Neural-network predictions for real and hypothetical materials (not calculations).

orthorhombic FrSmMnSe3 (Cmcm, #63) by ML-r2SCAN+rVV10 → theoretical density 5.8 g/cm³
hexagonal Nb4GaGe3Pt4 (P-6m2, #187) by ML-DFT (r2SCAN) → theoretical density 12 g/cm³
orthorhombic Dy2AuZn3 (Fmmm, #69) by ML-DFT (r2SCAN) → theoretical density 10 g/cm³
C13H19ClINO (P-1) by ML-r2SCAN+rVV10 → theoretical density 1.7 g/cm³